Estimates for ideal, clean interfaces

| Compound | Functional | Remark | Work of separation (WoS) [J m-2] |
|---|---|---|---|
| Fd-3m MgSc2S4(110) on F-43m BN(110) | surrogate r2SCAN+rVV10 | - | 0.6 |
| Pm-3m MgPd(110) on Fm-3m Pt(110) | surrogate r2SCAN+rVV10 | - | 3.6 |
| Ti5Al2C3(0001) covered by monoclinic MoO2(10-1) | surrogate r2SCAN+rVV10 | - | 4.2 |
| AlN(10-10) covered by TaB(010) | surrogate r2SCAN+rVV10 | this method failed a lab check: work of separation | 3.1 |
| Pnma LaLuO3(100) on F-43m VFeSb(110) | surrogate r2SCAN+rVV10 | - | 2.1 |
| cubic CdS(110) covered by CuInSe2(103) | surrogate r2SCAN+rVV10 | - | 0.6 |
| R-3m SrSn2As2(0001) on Pm-3m AuZn(111) | surrogate r2SCAN+rVV10 | - | 1.1 |
| Fm-3m Ni(110) on I4/mcm Cr5B3(101) | surrogate r2SCAN+rVV10 | - | 4.9 |